Task: estimate the ML-HSE06 + spin-orbit coupling result for the In0.8125Al0.0625Ga0.125As/GaSb interface, (110) orientation, at the in-plane lattice constant of GaAs (remark: this method failed a lab check).
Answer: CBM of the second layer relative to the first layer 0.5 eV

Q: What does ML-r²SCAN+rVV10 give for Zr-Hf-Ba-O glass (cation ratio Zr:Hf:Ba = 53:35:12) (remark: a learned potential made the glass)?
A: The mass per unit volume is 6.7 g/cc.

Q: What does ML-r²SCAN+rVV10 give for WSi2N4 monolayer supported on TiN(110)?
A: The W_ad (unrelaxed) is 0.7 J/m².

Task: estimate the ML-r²SCAN+rVV10 with HSE06 band edges result for the interface between Ti(0001) and LiCl(110).
Answer: n-type SBH 2.4 eV

Q: What does ML-r²SCAN+rVV10 give for monolayer phosphorene on TiSe2?
A: The W_ad (unrelaxed) is 0.3 J/m².

Task: estimate the ML-r²SCAN+rVV10 result for the interface between TiAl(101) and Sb2O3(100) (remark: this method failed a lab check).
Answer: ideal work of separation 0.7 J/m²

Q: What does ML-r²SCAN give for tetragonal ZnW3V6 in P4/mmm?
A: The enthalpy of formation is 0.0 eV/atom.

Q: What does ML-r²SCAN+rVV10 with HSE06 band edges give for ZrS3 monolayer supported on Sn(100) (remark: this method failed a lab check)?
A: The n-type SBH is 0.1 eV.

Q: What does ML-r²SCAN+rVV10 with HSE06 band edges give for cubic LaSb(100)/hexagonal Li3P(10-10) (remark: this method failed a lab check)?
A: The n-type SBH is 0.3 eV.

Task: estimate the ML-r²SCAN+rVV10 with HSE06 band edges result for cubic TiN(100)/tetragonal HgCdTe2(100) [zincblende (110)] (remark: this method failed a lab check).
Answer: n-type SBH -0.2 eV

Task: estimate the ML-r²SCAN result for La14MgSc3 in F-43m.
Answer: G-modulus 15 GPa

Q: What does ML-r²SCAN give for the a-SiO2/a-HfO2 interface with Pa–Nb oxide interlayer (cation ratio 75:25) (remark: a learned potential made the glass; this method failed a lab check; the HfO2 is largely crystalline)?
A: The shift in threshold voltage is -0.20 V.

Task: estimate the ML-r²SCAN with HSE06's shift result for amorphous B53Y47 oxynitride with 65% N (remark: a learned potential made the glass; this method failed a lab check).
Answer: predicted Tauc gap 3.7 eV

Task: estimate the ML-r²SCAN+rVV10 result for hexagonal Ni2SbS in P-6m2.
Answer: enthalpy of formation -0.3 eV/atom

Task: estimate the ML-r²SCAN+rVV10 with HSE06 band edges result for the interface between La(001) and CaWO4(001).
Answer: n-type SBH 0.8 eV

Q: What does ML-r²SCAN give for amorphous Mg54Ge28La18 oxynitride with 12% N (remark: a learned potential made the glass)?
A: The ΔE_form is -2.6 eV/atom.